MgSe/InAs on a (001) GaSb substrate by ML-HSE06 + spin-orbit coupling (remark: this method failed a lab check) => electron barrier from the first layer into the second -1.33 eV
solid solution of rhodium in nickel at a temperature of 450 K by ML-r2SCAN => free energy of segregation to grain boundaries -0.26 eV
monoclinic N17Na2PSc4Si8 (Cm) by ML-r2SCAN => shear modulus 105 GPa
monoclinic CuC6H4O3N·H2O (P2_1/c) by ML-r2SCAN => electronic permittivity by r2SCAN 3.06